Machine-learning estimates, not calculations

Calculations on P63/mmc Ti2AlC(0001) on Im-3m Mo(100) with ML-estimated r²SCAN+rVV10 yield a work of separation of 4.4 J/m2. Calculations on Ag (111) on a BeTe (110) substrate with ML-estimated r²SCAN+rVV10 (remark: this method failed a lab check: work of separation) yield a work of separation of 0.69 J/m2. With ML-estimated r²SCAN+rVV10, we obtain for PdCoO2 (0001) on an AlP (100) substrate (remark: this method failed a lab check: work of separation) a work of separation of 3.64 J/m2. Calculations on Zr(0001) on Mg-ended KMgF3(001) (cubic perovskite structure) with ML-estimated r²SCAN+rVV10 (remark: this method failed a lab check: a work of adhesion's change between two substrates) yield a work of separation of 0.89 J/m2. Calculations on LaSe (100) on a CuAl (11-2) substrate with ML-estimated r²SCAN+rVV10 yield a work of separation of 1.47 J/m2. Calculations on Pnma SrCaSn(001) on P63/mmc MoSe2(0001) with ML-estimated r²SCAN+rVV10 yield a work of separation of 0.64 J/m2. Calculations on Ru (0001) on an AlAs (111)A substrate with ML-estimated r²SCAN+rVV10 (remark: this method failed a lab check: work of separation) yield a work of separation of 2.47 J/m2. Calculations on Au (100) on a PdSe (001) substrate with ML-estimated r²SCAN+rVV10 (remark: this method failed a lab check: work of separation) yield a work of separation of 1.72 J/m2.